# Machine-learning estimates for possibly hypothetical materials (not first-principles results)

[ML-r²SCAN] strontium copper arsenide SrCuAs2 [Cmcm, orthorhombic]: volume-specific absorption cross-section σ_abs/V of a small sphere in H₂O (700–1350 nm) = 5.4 μm²/μm³
[ML-r²SCAN] potassium strontium copper hydride KSrCuH4 [P21/m, monoclinic]: energy difference between the first and second conduction bands = 0.2 eV
[ML-r²SCAN] RbCd2F5 [Immm]: maximum polar LO phonon wavenumber = 477 cm^-1
[ML-r²SCAN+U and HSE06] Sr2O2F3 [Cc]: maximum squared thickness-shear coupling factor = 3 %
[ML-r²SCAN] Mn-Ga-Sn compound Mn2GaSn [P312, trigonal]: cohesive energy = 3.2 eV per atom
[ML-r²SCAN] Li3LaCd4Te5S2 [C2/c, monoclinic]: electron mass parallel to the c-axis = 0.6 m_e
[ML-r²SCAN+rVV10 shifted to the HSE06 gap] cesium rubidium aluminum bromide CsRbAl2Br8 [R-3, rhombohedral]: refractive index in the long-wavelength limit = 1.7
[ML-r²SCAN] Lu-Ru-Al compound Lu2RuAl [Fm-3m, cubic]: bulk modulus of elasticity = 104 GPa